# Approximate values from a learned model for possibly hypothetical materials

ML-r2SCAN+rVV10 with HSE06 band edges run on cubic Pd(111) contact on trigonal MgCl2(0001), lattice match 2 (remark: this method failed a lab check) finished: Schottky barrier height for electrons = 2.54 eV
ML-r2SCAN+rVV10 run on S6 Sb1 Y6 in R-3, no. 148, Sb_S–S_Sb double antisite, charge: 0 finished: close anti-site pair energy = 1.06 eV
ML-HSE06 run on In1 Mo1 O6 in P-1, no. 2 finished: predicted bandgap = 3.19 eV
ML-r2SCAN+rVV10 run on amorphous Mg82B13Te5 oxide (remark: a learned potential made the glass) finished: material density = 3.18 g/cm^3
ML-r2SCAN+rVV10 with HSE06 band edges run on ML PbI2/RuAl(110) interface (remark: this method failed a lab check) finished: Schottky barrier height for electrons = 0.72 eV
ML-HSE06 + spin-orbit coupling run on Ga0.1875In0.8125As/Al0.875Ga0.125As0.0625Sb0.9375 heterojunction on InP(001) (remark: this method failed a lab check) finished: band offset CBM(second layer) − CBM(first layer) = 1.02 eV
ML-HSE06 run on momoiite (Mn3V2Si3O12) finished: predicted bandgap = 2.93 eV
ML-r2SCAN+rVV10 with HSE06 band edges run on Cu(111) on top of CaZrO3(001) finished: Schottky barrier height for electrons = 1.91 eV
ML-HSE06 run on In2GaN3 in Cm, In vacancy (remark: further charges may be stable) finished: (0/+1) charge transition level above the VBM = 1.16 eV
an ML model of a learned potential run on amorphous germanium tantalum lanthanum oxide (Ta/(Ge+Ta+La) = 0.34, La/(Ge+Ta+La) = 0.28) finished: mass density ρm = 5.76 g/cm^3
ML-HSE06 + spin-orbit coupling run on Al0.5625In0.4375As/Al0.3125In0.6875As heterojunction on GaSb(001) (remark: this method failed a lab check) finished: band offset VBM(first layer) − VBM(second layer) = -0.05 eV
an ML model of a dielectric-dependent hybrid + spin-orbit coupling run on Ca0.5Sr0.5SnO3/K0.5Ag0.5Ta0.25Nb0.75O3 heterojunction on SrTiO3(001) (remark: this method failed a lab check) finished: band offset CBM(second layer) − CBM(first layer) = -1.20 eV